None of the values below was calculated or measured; each is a machine-learned estimate of what the named method would yield. Some random noise has been added.

The short answer is that the surrogate HSE06 binding energy (cost of moving the two defects far apart, all species neutral) for the first-neighbour pair formed by vanadium occupying one Ge site and Ag at an interstitial site in Ge (Fd-3m) is 0.73 eV.
[surrogate HSE06] The complex binding energy (sum of the two neutral formation energies minus that of the neutral pair) for F at a site normally held by Ge as a nearest neighbour of Fe on a host lattice site in germanium is about 1.5 eV.
Density functional theory with surrogate HSE06 puts the overall cluster binding energy (all species neutral, positive when more stable than the fully separated parts) for a dopant-vacancy complex of composition InSb3V in Ge (Fd-3m) at 5.3 eV.
Note on a single vanadium atom replacing Ge next to Na occupying one Ge site in SiGe, ordered as zinc blende (the real alloy is random): pairing energy (isolated neutral defects minus neutral pair, positive if bound) with surrogate HSE06 is 1.69 eV.
For reference, the surrogate HSE06 association energy (energy released on pairing, with all species neutral) for the Au interstitial with an interstitial Cu atom as its nearest neighbour in SiGe (F-43m) is 0.9 eV.
Estimated binding energy (separated minus paired, all defects neutral) for one Mg atom in place of a host Ge atom and an extra Cl atom between lattice sites in adjacent positions in the germanium lattice (surrogate HSE06): 1.8 eV.
In this work, the defect-pair binding energy for the Ru-on-Ge substitution as a nearest neighbour of the B interstitial in Ge (remark: all defects neutral) at the surrogate HSE06 level is 2.56 eV.
In this work, the pair dissociation energy (energy needed to split the neutral pair into isolated neutral defects) for SiGe with one P atom in place of a host Si atom sitting right next to one In atom in place of a host Ge atom at the surrogate HSE06 level is 2.1 eV.
Applied to Mg on the Ge sublattice and substitutional Ta on the Ge site on neighbouring sites in germanium, surrogate HSE06 gives the binding energy (energy released when two neutral defects form a neutral pair) as 1.77 eV.
